Estimates, from a fitted model

# ML-estimated static dielectric constant; ML-estimated thermal conductivity [W/(cm K)]; ML-estimated modulus of compression [gigapascals]; ML-estimated volume per atom [Å³]; ML-estimated maximum zone-centre phonon frequency [cm⁻¹]
SeBr<sub>3.84</sub>I<sub>0.16</sub>: 6.7 0.0058 9.4 33.7 280
CuTa<sub>2</sub>I<sub>12</sub>: 7.4 0.0069 12.1 38.2 210
Hf<sub>2</sub>CoZn<sub>2</sub>O<sub>7</sub>: 15.1 0.0280 173 11.52 730
Gd<sub>1.99</sub>Sr<sub>0.01</sub>O<sub>2</sub>S: 14.7 0.060 116 17.17 450
Al<sub>4</sub>Cr<sub>2</sub>S<sub>9</sub>: 12.6 0.0221 80 17.50 470
Mn<sub>0.874</sub>Sc<sub>0.046</sub>O: 19.6 0.050 146 11.17 440
Li<sub>2</sub>TiZn<sub>4</sub>O<sub>7</sub>: 13.0 0.0312 110 11.00 710
Cs<sub>2</sub>Mg<sub>2</sub>Se<sub>3</sub>O<sub>12</sub>: 6.6 0.0158 35.1 16.26 990
Li<sub>6</sub>Ba<sub>3</sub>B<sub>4</sub>O<sub>12</sub>: 9.3 0.0252 67 11.68 1300
KMnIO<sub>4</sub>: 8.7 0.0118 36.6 16.94 760
P2/c HfCl3.84I0.16: 5.5 0.0116 12.6 28.4 390
Na<sub>3</sub>VSe<sub>4</sub>: 11.7 0.0084 22.5 25.2 350
Ba<sub>3</sub>Nb<sub>2</sub>CdO<sub>9</sub>: 57 0.0195 133 14.43 810
Na<sub>1.06</sub>Ag<sub>0.94</sub>MoO<sub>4</sub>: 8.0 0.0121 58 14.09 870
PbGeSeO6: 22.8 0.0284 113 12.93 790
Na2ZnTiSe4: 16.0 0.0075 28.9 23.7 320
Sr<sub>5</sub>Nb<sub>2</sub>Al<sub>2</sub>Mo<sub>3</sub>O<sub>19</sub>: 17.9 0.0206 141 12.47 850
Cd4SrTe3SeS: 11.7 0.0061 41.2 30.5 270
Sr2Ti2ZnO7: 43.7 0.0191 141 12.30 780
NdTiNbS<sub>6</sub>: 35.9 0.0126 65 20.7 420
PbZr<sub>0.15</sub>Ti<sub>0.85</sub>O<sub>3</sub>: 118 0.0178 75 13.06 780
Al<sub>0.4</sub>Sc<sub>0.6</sub>N: 29.7 0.090 200 10.47 740
BiSbPbSe<sub>3</sub>S: 161 0.0053 40.5 27.1 240
TeSi<sub>2</sub>(AlO<sub>4</sub>)<sub>2</sub>: 5.8 0.0315 65 14.41 1100